Estimated by a model fitted to DFT

quartz (SiO2) (P3221), 1NN complex of a vacancy on the O sublattice with one Sn atom in place of a host Si atom
functional: estimated HSE06
binding energy of the pair in charge state +2: 1.24 eV

orthorhombic Si2N2O, N_O-Cu_i complex
functional: ML-predicted HSE06
complex binding energy for total charge +1: 1.22 eV